Machine-learning estimates, not calculations

With surrogate r²SCAN+rVV10, we obtain for ZrSi(001) deposited on trigonal GeO$_{2}$(10$\bar{1}$0) (remark: this method failed a lab check: work of separation) a work of separation of 2.9 J/m².
Calculations on Mo(110) deposited on CsN$_{3}$(110) with surrogate r²SCAN+rVV10 (remark: this method failed a lab check: work of separation) yield a work of separation of 0.2 J/m².
Calculations on Sn(101) deposited on Sc$_{5}$Si$_{3}$(10$\bar{1}$0) with surrogate r²SCAN+rVV10 yield a work of separation of 2.3 J/m².
With surrogate r²SCAN+rVV10, we obtain for Pnma Ni3B(010) on P4/mmm BaNb7O9(001) a work of separation of 2.2 J/m².